# Values estimated by a neural network for possibly hypothetical materials (not first-principles results)

Calculations on the Cu(Tc) alloy at 650 K with ML-r2SCAN yield a free energy of segregation to grain boundaries of -0.3 eV.
With ML-r2SCAN, we obtain for Zr in Al at 850 K a free energy of segregation to grain boundaries of -0.4 eV.
With ML-r2SCAN, we obtain for Li in Al at 500 K a free energy of segregation to grain boundaries of -0.2 eV.
With ML-r2SCAN, we obtain for the Cu(Hg) alloy at 400 K a free energy of segregation to grain boundaries of -0.6 eV.
With ML-r2SCAN, we obtain for Al in Au at 900 K a free energy of segregation to grain boundaries of -0.3 eV.
With ML-r2SCAN, we obtain for the Cu(Sc) alloy at 800 K a free energy of segregation to grain boundaries of -0.8 eV.
With ML-r2SCAN, we obtain for the Y impurity in HCP Co at T = 650 K a free energy of segregation to grain boundaries of -1.4 eV.
Calculations on the Cu(Ca) alloy at 800 K with ML-r2SCAN yield a free energy of segregation to grain boundaries of -1.3 eV.